Q: What does ML-DFT (r2SCAN) give for BeCdIn4S8 (P-3m1)?
A: The electronic permittivity by r2SCAN is 6.70.

Q: What does ML-r2SCAN+rVV10 with HSE06 band edges give for a TaSi2(10-10)/AlGaN2(010) [wurtzite (10-10)] stack (remark: this method failed a lab check)?
A: The electron barrier is 1.68 eV.